In place of calculations or measurements, all entries below give a machine-learned model's estimate of what the named method would yield. Some random noise has been added.

The ML-predicted HSE functional places the pairing energy for neutral pair from neutral constituents (energy cost of separating the pair) for B on Ge's site next to interstitial Nb in diamond-cubic Ge (Fd-3m) at about 1.9 eV.
Estimated pair binding energy (positive if bound) for neutral defects for Au on Ge's site next to Pd on Ge's site in zinc-blende SiGe (F-43m, an ordered alloy) (ML-predicted HSE): 0.33 eV.
Here the binding energy (positive if bound) for neutral defects for Ag on Ge's site next to Ag on Ge's site in diamond-cubic Ge (Fd-3m) is given by ML-predicted HSE as 0.7 eV.
ML-predicted HSE binding energy (positive if they attract) (between neutral defects) for a tin–gallium defect pair (Sn_{Zr}–Ga_{Si}) in zirconium silicate (I41/amd, no. 141): 0.77 eV.
Next is antimony on the S sublattice as a nearest neighbour of an adsorbed scandium atom in 1L-WS2, where ML-predicted HSE puts the pair binding energy (energy of the isolated neutral defects minus that of the neutral pair) at about 1.70 eV.
For the (W_Si + Sn_Si) complex in zincblende SiGe (chemically ordered alloy), the complex binding energy for neutral pair from neutral constituents (positive means attraction) at the ML-predicted HSE level of theory is 0.65 eV.
Evaluating the binding energy of the complex (neutral defects, energy released on pairing) for a pair made of a beryllium-on-silicon substitution and zirconium at an interstitial site in zinc-blende Si₀.₅Ge₀.₅ (ordered alloy) with ML-predicted HSE gives about 2.42 eV.
